formula & space group & system & theory & remark & result \\
\hline
LaCu3Co4O12 & Pcca & - & ML-r2SCAN+U & without LO-TO splitting & highest zone-center phonon frequency 708 cm-1 \\
hexagonal BaW2S2N6O6 & P6/mmm & - & ML-HSE06 & - & predicted band gap 2.47 eV \\
CaGa4CeN6 & Cm & - & ML-PBEsol & - & static dielectric constant 19.1 \\
MgIn2AgSb5O17 & C2/m & - & ML-r2SCAN0 & - & static dielectric constant 10.2 \\
triclinic NbTe2I2 & P-1 & point defect H_i & an ML model of the study of a defect (r2SCAN+rVV10, against HSE06's band edges) & further charges may be stable & defect's formation energy in mid-gap, under the growth that favours it 1.61 eV \\
hexagonal Be4GeTe5 & P63mc & - & ML-r2SCAN and r2SCAN+rVV10 & - & static dielectric constant 13.6 \\
AlSb & - & (100) facet, from the bulk band edges & ML-HSE06 & - & ionization energy 5.30 eV \\
rhombohedral NaAgLiAlF6 & R-3m & - & ML-HSE06 & - & predicted band gap 5.11 eV \\
monoclinic Sr3In2Si4 & C2/m & - & ML-r²SCAN & - & plasma frequency 1.68 eV \\
In2Te5 & C2/c & (001) surface & ML-RPBE & - & adsorption energy of N by RPBE 2.14 eV \\
tetragonal Ba2CuAu4Si3 & P-4m2 & - & ML-r²SCAN & - & predicted band gap 0.00 eV \\
GaAs1−xPx (x = 0.375)/HgxCd1−xS (x = 0.1875) heterojunction, coherently strained to (110)-oriented GaAs & - & - & ML-HSE06 with spin–orbit coupling & this method failed a lab check & hole barrier from the first layer into the second 0.98 eV \\
orthorhombic C6HN2OS4 & Fdd2 & - & ML-r2SCAN+rVV10 & - & plasma frequency 0.93 eV \\
Sc4CoAg3 & P4/mmm & - & ML-r²SCAN & - & bulk modulus 90 GPa \\
trigonal ScInSeO2 & P-3m1 & temperature: 300 & ML-r2SCAN+rVV10 & - & mean lattice thermal conductivity with one isotope of each element at 300 K by the Boltzmann equation in r2SCAN 8.9 W/(m K) \\
NbB on BP(001) & - & - & ML-r²SCAN & - & interface energy 2.05 J/m² \\
Sc8Sb3PTe4 & C2/m & - & ML-r²SCAN & - & phonon-limited resistivity at 300 K 35.1 μΩ cm \\
orthorhombic Li3NbTe2S2 & Cmm2 & (010) facet, from the bulk band edges & ML-HSE06 & - & ionization energy 5.61 eV \\
ErH2/AlAs(001) contact & - & - & ML-r2SCAN with HSE06 band edges & this method failed a lab check; 4f levels left out & electron barrier 0.48 eV \\
GeSe(100) with a CsICl2(11-20) overlayer & - & - & ML-r2SCAN+rVV10 & this method failed a lab check & work of separation 0.23 J/m² \\
TaPd2Se2 (2L) & - & - & ML-r2SCAN+rVV10 & this method failed a lab check & work of separation 0.383 J/m² \\
Fm-3m Rb2O(110) on Pm-3m LaAlO3(110) & - & - & ML-r2SCAN+rVV10 with HSE06 band edges & - & valence offset (film less substrate) 2.02 eV \\
tetragonal Ba3TiSe5 & I4/mcm & - & ML-HSE06 & - & electronic permittivity 6.03 \\
single-layer GaTe/WSi2(110) & - & - & ML-r2SCAN+rVV10 with HSE06 band edges & this method failed a lab check & electron barrier 0.52 eV \\
rhombohedral Sc5AsTe4 & R3m & (0001) facet & ML-RPBE & - & adsorption energy of H by RPBE -0.69 eV \\
single-layer MoSi2N4/Ir(111) & - & - & ML-r2SCAN+rVV10 & - & unrelaxed work of separation 0.50 J/m² \\
GeSe(100)/SnO2(110) heterojunction & - & - & ML-r2SCAN+rVV10 with HSE06 band edges & - & valence offset (film less substrate) 3.04 eV \\
Na(110) on LaScO3(001) (orthorhombic perovskite structure) & - & - & ML-r2SCAN+rVV10 with HSE06 band edges & - & electron barrier 1.55 eV \\
rhombohedral NiO & R-3m & (11-20) facet & ML-RPBE & - & adsorption energy of N by RPBE 1.48 eV \\
Be(0001)/Ta2C(0001) stack & - & - & ML-r2SCAN+rVV10 & this method failed a lab check & work of separation 4.74 J/m² \\
Sr3AgHClF3 & Pmmn & - & ML-r²SCAN & - & formation energy -2.69 eV/atom \\
amorphous Si67Mg24Sc9 oxide & - & - & ML-r²SCAN & a learned potential made the glass & predicted gap with tail states 4.36 eV \\